{"formula": "CaBi4O9", "sg": "P2/c", "xc": "ML-r²SCAN+rVV10", "hydrostatic bulk modulus [GPa]": 82}